| compound | space group | method | largest atomic moment [μB] |
|---|---|---|---|
| intermetallic BaY3Ru | No. 51 | ML-PBEsol | 0.071 |
| KIn2Cu3PdO7 | P4/nmm | ML-r2SCAN | 0.59 |
| intermetallic V2MgSn | No. 225 | ML-r2SCAN | 2.35 |
| lanthanum nickel tin sulfide (La2NiSnS6) | No. 9 | ML-r²SCAN+rVV10 | 1.46 |
| intermetallic Fe11Ni5Pd3Pt4 | No. 123 | ML-r2SCAN | 3.25 |
| SiMnO4 | No. 13 | ML-r²SCAN+rVV10 | 2.37 |
| intermetallic Sr4Ni | No. 63 | ML-r²SCAN+rVV10 | 0.126 |
| intermetallic CuNi21Ag2Hg9 | No. 147 | ML-r2SCAN | 0.76 |